## monoclinic BGa5 (No. 11)
ML-r2SCAN results
imaginary part of the interband dielectric function at 2 eV: 39

## rhombohedral Ba8Zn2Ag4Au (No. 160)
ML-r2SCAN results
imaginary part of the interband dielectric function at 2 eV: 7

## tetragonal Pd5InAs (No. 123)
ML-r2SCAN results
imaginary part of the interband dielectric function at 2 eV: 23

## tetragonal BiSbPd12F2 (No. 107)
ML-r2SCAN results
imaginary part of the interband dielectric function at 2 eV: 21

## orthorhombic LaPdGa (No. 62)
ML-r2SCAN results
imaginary part of the interband dielectric function at 2 eV: 16

## tetragonal Sm2YAg3Pb3 (No. 107)
ML-r2SCAN results
imaginary part of the interband dielectric function at 2 eV: 21

## Pt2CuAl (P4/mbm)
ML-r2SCAN results
imaginary part of the interband dielectric function at 2 eV: 20

## Y2TlGe2B2Rh8 (P4/mbm)
ML-r2SCAN results
imaginary part of the interband dielectric function at 2 eV: 21

## tetragonal Mg2ZrNbIr2Ru2 (No. 129)
ML-r2SCAN results
imaginary part of the interband dielectric function at 2 eV: 23

## monoclinic BaSb2 (No. 11)
ML-r2SCAN+rVV10 results
imaginary part of the interband dielectric function at 2 eV: 14

## La2Zr13B2Pt8 (P4mm)
ML-r2SCAN results
imaginary part of the interband dielectric function at 2 eV: 21

## tetragonal Y2CuGa5 (No. 107)
ML-r2SCAN results
imaginary part of the interband dielectric function at 2 eV: 32

## cubic TaRh2Al (No. 225)
ML-r2SCAN results
imaginary part of the interband dielectric function at 2 eV: 11

## triclinic Sb4P3Ge (No. 2)
ML-r2SCAN+rVV10 results
imaginary part of the interband dielectric function at 2 eV: 26

## tetragonal ZrPdBi (No. 139)
ML-r2SCAN+rVV10 results
imaginary part of the interband dielectric function at 2 eV: 18

## La2ZnCu6As6 (P-62m)
ML-r2SCAN results
imaginary part of the interband dielectric function at 2 eV: 17